# Estimates from a network trained on simulations

We ran ML-DFT-r2SCAN on CuAu2Hf3 (Cmmm) and found that its elastic constant (C13) is 135 GPa.
We ran ML-r2SCAN+U on Rb2Nb6VCl18 (R-3) and found that its elastic constant (C13) is 15 GPa.
When Sm5V2Zn6Te2O24 (P-1) is calculated with ML-DFT-r2SCAN, the elastic constant (C13) is 100 GPa.
When Sr2MgGa2P5 (P4/mmm) is calculated with ML-DFT-r2SCAN, the elastic constant (C13) is 33 GPa.
When Sr6Ag3Sn2Ge4Au3 (P1) is calculated with ML-DFT-r2SCAN, the elastic constant (C13) is 33 GPa.
When Ca4ScTa3N8 (R-3m) is calculated with ML-DFT-r2SCAN, the elastic constant (C13) is 89 GPa.
We ran ML-DFT-r2SCAN on CeNiSn (Pnma) and found that its elastic constant (C13) is 57 GPa.
When Sr3SiAl2 (P-3m1) is calculated with ML-DFT-r2SCAN, the elastic constant (C13) is 16 GPa.